Properties predicted by machine learning for real and hypothetical materials (not simulated directly):

When the SrNi5(30-31) surface (P6/mmm, No. 191) is calculated with ML-r2SCAN, the work function is 3.46 eV.
We ran ML-r²SCAN+rVV10 with HSE06 band edges on monolayer ZrSe3 on TaC(100) (remark: this method failed a lab check) and found that its Schottky barrier Φn is 0.37 eV.
When a Zn0.25Mg0.75S0.4375Te0.5625/AlxGa1−xSb (x = 0.9375) heterostructure, pseudomorphic on GaSb(001) is calculated with ML-HSE06 + spin-orbit coupling (remark: this method failed a lab check), the Ev(first layer) - Ev(second layer) is -1.28 eV.
We ran ML-r2SCAN on the neutral V_S defect in Y4GeS2 (Cmcm, No. 63) (sulfur-rich environment) and found that its defect formation enthalpy ΔHf is 4.97 eV.
When the CaMgGe2O6(0 1 0) surface (C2/c, No. 15) (from the bulk band edges) is calculated with ML-HSE06, the VBM depth below vacuum is 8.36 eV.
When amorphous Si81Ta19 oxynitride with 33% N is calculated with ML-HSE06 (remark: a learned potential made the glass), the estimated band gap including tail states is 3.33 eV.
We ran ML-r2SCAN on the (100) surface of Na4PuIrPb2N6O18 (P4bm) and found that its VBM depth below vacuum is 4.42 eV.
When Li3SrCuS3 (R3m) is calculated with ML-r2SCAN, the static relative permittivity is 11.2.
When Re on amorphous HfSiO4 with 2 O/nm² between them is calculated with ML-r2SCAN (remark: a learned potential made the glass), the work per unit area to separate the interface without relaxation is 1.31 J/m2.
We ran ML-HSE06 on the C20H15N3O(0 1 -1) surface (P-1, No. 2) (from the bulk band edges) and found that its VBM depth below vacuum is 5.68 eV.
When In4Si7Ag2Ir8 (C2/m, No. 12) is calculated with ML-r2SCAN, the Drude plasma energy ħΩ_p is 3.16 eV.
When Ag on Ga's site in Ag2GaAlO4 (P-3m1) is calculated with ML-HSE06 (remark: further charges may be stable), the ε(0/+) − Ev is 0.20 eV.